Estimates, from a fitted model

Columns: ML-estimated elastic constant C33 [GPa]; ML-estimated coefficient of linear thermal expansion [×10⁻⁶ K⁻¹]
CsAs3 = 25.4 29.1
Yb0.75Rh0.25AsO4 = 150 7.1
hexagonal Al3Ge (#194) = 134 18.9
ZnH3WN3 = 103 12.5
ordered Li1.5Na0.5CrO4 = 90 21.9
Sc0.92Mn0.08 = 94 11.8
Cr5GeC2 = 313 10.9
tetragonal Ho0.95Tm0.05VO4 (#141) = 317 4.7
Rb3AgCr2O8 = 51 28.8
CHoNi2S2 = 234 10.7
SeO = 80 32.3
Gd3Co4SiPt4C2 = 273 9.4
As0.6F5GaP0.4 = 54 22.4
RbNiI3 = 35.4 31.1
OCo3NiCu = 276 11.7
Mg0.0624Ca0.0006Hf0.063Al0.874N = 332 4.4
Ba5P3O12F = 137 14.9
AlBi0.85Gd0.15TeO6 = 207 5.3
Cr3Co = 314 10.2
LiAl3Te5 = 45.9 11.9
SrZr9O5 = 253 9.4